La$_4$B$_4$Br$_5$ (No. 12) by ML-r2SCAN+rVV10 => reflectance at 550 nm 24.6 %
AgZnGa (No. 189) by ML-r²SCAN => reflectance at 550 nm 77.7 %
LaMg$_4$Sb$_2$ (No. 136) by ML-r²SCAN => reflectance at 550 nm 49.7 %
In$_2$ScAg$_3$ (No. 65) by ML-r²SCAN => reflectance at 550 nm 61.2 %
La$_2$Ru$_3$In (No. 11) by ML-r²SCAN => reflectance at 550 nm 56.0 %
Tm8Sc9Te3S9 (P21/m) by ML-r2SCAN+rVV10 => reflectance at 550 nm 43.9 %
Ta$_2$MoPd (No. 123) by ML-r²SCAN => reflectance at 550 nm 58.9 %
Mg$_2$Hf (No. 140) by ML-r²SCAN => reflectance at 550 nm 63.1 %